compound, functional, remark, result
RbF(100)/trigonal La2O3(0001), ML-r²SCAN+rVV10 with HSE06 band edges, -, valence-band offset (RbF minus La2O3) -2.7 eV
BaZrO3(100)/TaON(11-1), ML-r²SCAN+rVV10 with HSE06 band edges, -, valence-band offset (BaZrO3 minus TaON) -0.5 eV
P4/mmm K2PtCl4(111) on Pnma Sb2S3(100), ML-r²SCAN+rVV10 with HSE06 band edges, -, valence-band offset (K2PtCl4 minus Sb2S3) -0.9 eV
t-ZrO2(101)/PbS(100), ML-r²SCAN+rVV10 with HSE06 band edges, -, valence-band offset (ZrO2 minus PbS) -3.3 eV
NaInSe2(10-14)/CuAlTe2(110), ML-r²SCAN+rVV10 with HSE06 band edges, -, valence-band offset (NaInSe2 minus CuAlTe2) -1.4 eV
hexagonal CuI(10-10)/ErSiN2(010) (Pna2_1), ML-r²SCAN+rVV10 with HSE06 band edges, 4f levels left out, valence-band offset (CuI minus ErSiN2) -0.3 eV
GdNbO4(010)/CuInS2(101), ML-r²SCAN+rVV10 with HSE06 band edges, 4f levels left out, valence-band offset (GdNbO4 minus CuInS2) -2.9 eV
CdTe(100)/TeO2(101), ML-r²SCAN+rVV10 with HSE06 band edges, -, valence-band offset (CdTe minus TeO2) 2.1 eV